# Estimates from a network trained on simulations for possibly hypothetical materials (not simulated directly)

We ran ML-r2SCAN+rVV10 on Ge5Te10P18S3 (space group #6) and found that its Poisson ratio is 0.235.

When MnPdPt2 (space group #164) is calculated with ML-r2SCAN meta-GGA, the Poisson ratio is 0.344.

We ran ML-r2SCAN meta-GGA on Ti3Ga3C5 (space group #194) and found that its Poisson ratio is 0.216.

We ran ML-r2SCAN meta-GGA on LaCu4Ga (space group #65) and found that its Poisson ratio is 0.329.

When ZrV3S6 (space group #182) is calculated with ML-r2SCAN+rVV10, the Poisson ratio is 0.195.

We ran ML-r2SCAN meta-GGA on Ti3Nb2Tl3Fe2Ni14 (space group #139) and found that its Poisson ratio is 0.310.

When YGaIn (space group #189) is calculated with ML-r2SCAN meta-GGA, the Poisson ratio is 0.275.

When Rb4SeSO8 (space group #62) is calculated with ML-r2SCAN meta-GGA, the Poisson ratio is 0.288.